The following values are all machine-learning estimates of the named functional's results, rather than calculations or measurements. Some random noise has been added.

The value we adopt for the estimated HSE06 defect-defect binding energy of ZnSe in which the Se monovacancy has captured the Co_i defect (remark: all defects neutral) is 2.1 eV.
When one Al atom in an interstitial position as a nearest neighbour of the In_Ga substitutional defect in GaAs is treated with estimated HSE06, the pair binding strength (energy by which the neutral pair lies below its separate neutral constituents) is about 0.7 eV.
For La occupying one Zr site and In at a site normally held by Zr side by side in ZrSiO4 (I41/amd), we find the estimated HSE06 pair binding energy (energy of the isolated neutral defects minus that of the neutral pair) to be 0.31 eV.
The estimated HSE06 neutral-state binding energy for Bi on the Al sublattice adjacent to Ge at a site normally held by Al in AlAs (F-43m) is 0.8 eV.
Estimated HSE06 pair binding energy (neutral charge states, negative if unbound) for P at a site normally held by Zn as a nearest neighbour of Co substituting for Zn in zinc-blende ZnSe: 2.2 eV.
Turning to a pair of adjacent defects in ZnS (F-43m) comprising Sc occupying one Zn site and an extra vanadium atom between lattice sites, the estimated HSE06 neutral complex binding energy amounts to about 1.0 eV.
